Surrogate-model predictions

With ML-estimated HSE06, we obtain for Cu on Al's site next to interstitial Cu in α-Al2O3 (remark: shallow levels aren't counted) a transition level above valence band (+3/+2) of 0.31 eV.
Calculations on the Ti-on-Mg substitution immediately neighbouring the In-on-Mg substitution in rock-salt MgO with surrogate HSE06 (remark: shallow levels aren't counted) yield a +2/+1 level relative to the VBM of 4.46 eV.
Calculations on S on the O site beside an I_O substitution in β-Ga2O3 (space group C2/m) with ML-HSE06 yield a binding energy, neutral complex from neutral partners of 0.15 eV.
With estimated HSE06, we obtain for the V_Ga-Li_i complex in wurtzite GaN (space group P63mc) (remark: shallow levels aren't counted) a transition level above valence band (-1/-2) of 1.47 eV.
Calculations on Ba on Zr's site next to C on O's site in baddeleyite (ZrO2) with ML-HSE06 yield a reaction energy gain for Ba_Zr(-2) + C_O(+4) → Ba_Zr–C_O(+2) of 3.06 eV.
Calculations on the B_C-N_i complex in 4H-SiC with ML-predicted HSE06 yield an association energy for B_C(0) + N_i(+1) → B_C–N_i(+1) of 2.57 eV.
Calculations on diffusing Ga interstitials [+3] in LaAlO3 (space group R-3c) (rhombohedral) with estimated HSE06 yield a long-range migration barrier of 0.88 eV.
Calculations on Mn_int^+4 in HfZrO4 (space group Pc) (ordered ferroelectric) with estimated r2SCAN yield a migration energy of 2.34 eV.
With ML-HSE06, we obtain for interstitially diffusing S in charge state -2 in quartz-type GeO2 a kinetic barrier to long-range diffusion of 0.51 eV.
With ML-r2SCAN, we obtain for Br substituting Ta and migrating via a Ta vacancy in rock-salt TaC an activation energy for migration of 4.78 eV.
Calculations on C interstitial [0] in ZnTe (space group F-43m) (zinc-blende) with ML-HSE06 yield a migration energy of 0.76 eV.
With ML-predicted HSE06, we obtain for an interstitial Li atom next to Nb occupying one Si site in α-quartz SiO2 (remark: shallow levels aren't counted) a thermodynamic +2/+1 level above the valence band of 3.38 eV.